These calculated values have been blurred a little, so none is exact

We ran approximate HSE06 on niobium at a hafnium site next to a hydrogen interstitial in monoclinic HfO2 and found that its reaction energy gain for Nb_Hf(+1) + H_i(-1) → Nb_Hf–H_i(0) is 1.05 eV.